Mg₃HgS₄ (No. 31) was studied in ML-r2SCAN+rVV10, where its orientation-averaged linear expansion coefficient α(300 K) equals 4.8 ppm/°C.

Within ML-r2SCAN, quasi-harmonic to first order, TiCuPdN (No. 164) is found to have a direction-averaged linear expansion coefficient α_L(300 K) computed with the r2SCAN functional of 11.9 ppm/°C.

Within ML-r2SCAN, quasi-harmonic to first order, ZnSnP₂ (No. 122) is found to have a direction-averaged linear expansion coefficient α_L(300 K) computed with the r2SCAN functional of 6.1 ppm/°C.

CaHf₂Ta₃B₄ (No. 35) was studied in ML-r2SCAN, quasi-harmonic to first order, where its direction-averaged linear expansion coefficient α_L(300 K) computed with the r2SCAN functional equals 6.3 ppm/°C.